# ML estimates for possibly hypothetical materials

1. Sn4PoSe3(001) surface [Pm], from the bulk band edges: ML-HSE06 hybrid DFT IP 4.48 eV
2. Ba2BRuO6(0001) surface [P-3m1], from the bulk band edges: ML-r2SCAN meta-GGA IP 4.17 eV
3. CdAl4P4Se(11-20) surface [R3m], from the bulk band edges: ML-r2SCAN+rVV10 IP 5.74 eV
4. BaCaPOF5 [P3], (0001) surface, from the bulk band edges: ML-HSE06 hybrid DFT IP 6.22 eV
5. Ba4BiPO(101) surface [I4mm], from the bulk band edges: ML-HSE06 hybrid DFT IP 2.34 eV
6. LaAlTe3 [C2/m], (001) surface, from the bulk band edges: ML-r2SCAN+rVV10 IP 5.37 eV
7. C14H13N3O4S(010) surface [P-1], from the bulk band edges: ML-r2SCAN meta-GGA IP 5.47 eV
8. YAlCO(10-11) surface [R-3m], from the bulk band edges: ML-HSE06 hybrid DFT IP 3.14 eV
9. Sc3NS3(101) surface [Pnma], from the bulk band edges: ML-r2SCAN meta-GGA IP 5.88 eV
10. PdSO3(121) surface [P-1], from the bulk band edges: ML-HSE06 hybrid DFT IP 7.27 eV
11. Ca3BeSe4 [I-42m], (102) surface, from the bulk band edges: ML-r2SCAN meta-GGA IP 5.24 eV
12. BaTiP2O8(10-12) surface [P-3m1], from the bulk band edges: ML-HSE06 hybrid DFT IP 8.79 eV